Estimates, from a fitted model

ML-estimated melting point T_m [K]
Sc2Ca | 1268
P21/c FCl | 178
RbBa2I5 | 892
Fe2P3 | 1430
CaCd2 | 972
GdCuCa2 | 873
GdSc | 1533
Zn2PdO4 | 1528